Estimated by a model fitted to DFT

| crystal | system | method | long-range migration barrier [eV] |
|---|---|---|---|
| SiC | Ta_int in charge state +5, 4H | ML-predicted r2SCAN | 2.25 |